Machine-learning estimates, not calculations

With surrogate r²SCAN+rVV10, we obtain for B2 HoMg(100) deposited on TaN(101̄1) (P6̄m2) a work of separation of 3.41 J m⁻².
Calculations on CrB-type TaB(010) deposited on rock-salt NdSb(100) with surrogate r²SCAN+rVV10 yield a work of separation of 2.92 J m⁻².
With surrogate r²SCAN+rVV10, we obtain for hexagonal TaS₂(0001) deposited on cubic K₂PtCl₆(111) (remark: this method failed a lab check: work of separation) a work of separation of 0.29 J m⁻².
Calculations on Ru(0001)/Sr₂TiO₄(001) (K2NiF4 structure) with surrogate r²SCAN+rVV10 (remark: this method failed a lab check: a work of adhesion's change between two substrates) yield a work of separation of 1.01 J m⁻².
Calculations on P-6m2 MoC(10-10) on Pnma HfSi(210) with surrogate r²SCAN+rVV10 yield a work of separation of 3.64 J m⁻².
Calculations on cubic YIr₂(111) deposited on tetragonal BiOF(001) with surrogate r²SCAN+rVV10 (remark: this method failed a lab check: work of separation) yield a work of separation of 1.57 J m⁻².
With surrogate r²SCAN+rVV10, we obtain for orthorhombic BaPd(010) deposited on PbFCl-type LaSF(101) (remark: this method failed a lab check: work of separation) a work of separation of 0.73 J m⁻².
Calculations on cubic LaMg(110) deposited on orthorhombic HfSi(001) with surrogate r²SCAN+rVV10 yield a work of separation of 2.21 J m⁻².
With surrogate r²SCAN+rVV10, we obtain for tetragonal Pb₂ZrTiO₆(110) [perovskite (100)] deposited on rock-salt NdN(100) a work of separation of 1.69 J m⁻².
With surrogate r²SCAN+rVV10, we obtain for Pa-3 SrN2O6(100) on I-42m Cu2HgGeS4(001) a work of separation of 0.28 J m⁻².
With surrogate r²SCAN+rVV10, we obtain for NaTl-type LiGa(111) deposited on cubic ThN(111) a work of separation of 1.57 J m⁻².
With surrogate r²SCAN+rVV10, we obtain for hexagonal Hf₅Si₃(0001) deposited on NiAs-type RhTe(101̄1) a work of separation of 3.92 J m⁻².
Calculations on CrB-type NiB(111) deposited on cubic MgAg(100) with surrogate r²SCAN+rVV10 yield a work of separation of 2.46 J m⁻².
Calculations on cubic YB₆(110) deposited on perovskite PrScO₃(001) with surrogate r²SCAN+rVV10 (remark: this method failed a lab check: work of separation) yield a work of separation of 2.17 J m⁻².
With surrogate r²SCAN+rVV10, we obtain for B20 PdGa(111) deposited on cubic CoGa(110) a work of separation of 2.75 J m⁻².
With surrogate r²SCAN+rVV10, we obtain for R-3m Y2C(0001) on I-4 Ni3P(110) a work of separation of 3.17 J m⁻².
With surrogate r²SCAN+rVV10, we obtain for CuPd(110) on Ti-ended Ti3AlC2(0001) (312 MAX structure) (remark: this method has passed no lab check, and failed one on pairs that react) a work of separation of 4.7 J m⁻².
Calculations on C15 ZrW₂(111) deposited on cubic La(111) with surrogate r²SCAN+rVV10 yield a work of separation of 3.43 J m⁻².
With surrogate r²SCAN+rVV10, we obtain for fluorite-type NiSi₂(111) deposited on cubic SrCl₂(111) (remark: this method failed a lab check: work of separation) a work of separation of 0.28 J m⁻².
Calculations on hexagonal TaB₂(101̄1) deposited on body-centered tetragonal In(001) with surrogate r²SCAN+rVV10 yield a work of separation of 1.59 J m⁻².
Calculations on α-BiNbO₄(110) deposited on monoclinic LaNbO₄(110) with surrogate r²SCAN+rVV10 yield a work of separation of 1.14 J m⁻².
With surrogate r²SCAN+rVV10, we obtain for cubic ThN(111) deposited on hexagonal Pd₂Si(0001) a work of separation of 4.25 J m⁻².
Calculations on cubic SrPd₂(111) deposited on α-BiTaO₄(010) with surrogate r²SCAN+rVV10 (remark: this method failed a lab check: work of separation) yield a work of separation of 2.58 J m⁻².
With surrogate r²SCAN+rVV10, we obtain for cubic Fe(110) deposited on orthorhombic YFeO₃(100) (remark: this method failed a lab check: work of separation) a work of separation of 1.81 J m⁻².
With surrogate r²SCAN+rVV10, we obtain for fcc Au(100) deposited on perovskite Ti₃AlC(111) a work of separation of 4.02 J m⁻².
With surrogate r²SCAN+rVV10, we obtain for CsCl-type HoHg(110) deposited on tetragonal Nb₅Si₃(101) a work of separation of 2.85 J m⁻².
Calculations on delafossite PtCoO₂(0001) deposited on hexagonal LaCu₂(101̄1) with surrogate r²SCAN+rVV10 yield a work of separation of 4.61 J m⁻².
With surrogate r²SCAN+rVV10, we obtain for hexagonal NiAs(101̄0) deposited on cubic VH₂(110) a work of separation of 1.89 J m⁻².
Calculations on hexagonal TiSe(101̄0) deposited on monoclinic Ni₅Ge₃(110) with surrogate r²SCAN+rVV10 yield a work of separation of 1.73 J m⁻².
With surrogate r²SCAN+rVV10, we obtain for cubic MgAu(110) deposited on perovskite Ti₃AlC(110) a work of separation of 2.93 J m⁻².
With surrogate r²SCAN+rVV10, we obtain for tetragonal Ti₄O₅(101) deposited on trigonal La₂O₃(0001) (remark: this method failed a lab check: work of separation) a work of separation of 2.11 J m⁻².
Calculations on I4/mcm Hf2Si(101) on I-42d AgAlTe2(101) with surrogate r²SCAN+rVV10 (remark: this method failed a lab check: work of separation) yield a work of separation of 1.78 J m⁻².